Calculated results with some random noise added

approximate HSE06 gives C on O's site next to La on Hf's site in monoclinic HfO2 [P21/c] a location of ε(-1/-2) above the valence band edge of 3.62 eV.